Machine-learning estimates, not calculations

{"compound": "bulk 2H-MoS2", "system": "one As atom in place of a host S atom in the first coordination shell of Mg on the Mo sublattice", "method": "surrogate HSE06", "pair binding energy at total charge -3 [eV]": -0.51}
{"compound": "β-Ga2O3", "system": "K on Ga's site next to interstitial O", "method": "ML-estimated HSE06", "binding energy for K_Ga(-2) + O_i(-2) → K_Ga–O_i(-4) [eV]": -0.39}
{"compound": "germanium", "system": "Al_Ge substitution next to a Cu_i interstitial", "method": "surrogate HSE06", "equilibrium binding energy at the valence band's top [eV]": 0.42}
{"compound": "diamond cubic Si", "space_group": "Fd-3m", "system": "Pd_Si-N_i pair", "method": "ML-estimated HSE06", "binding energy (positive if they attract) (Pd_Si(0) + N_i(+1) → Pd_Si–N_i(+1)) [eV]": 1.28}